compound & symmetry & functional & result \\
\hline
Zr(SeO$_{4}$)$_{2}$ & Pnma & ML-r2SCAN & ion-clamped dielectric constant 3.3 \\
KScCr2O8 & C2/m & ML-HSE06, on the structure from r²SCANh & HSE06 electronic dielectric constant 3.1 \\